Estimates, from a fitted model

Each compound, then its ML-estimated energy gap [eV]
Ge1 Na4 Se4 is 2.47
Mg3 Ni5 O26 P6 Pd3 is 2.76
Rb2TeBr4.95Cl1.05 is 2.09
As1 Cu1 Hg1 S3 is 1.54
NaYTiO4 (sodium yttrium titanium oxide) is 4.03
Al0.39Ga0.61P (aluminum gallium phosphide) is 2.36
Ag2 Ga2 S6 Si1 is 3.07
H2 O11 Ta4 (C2/c) is 4.05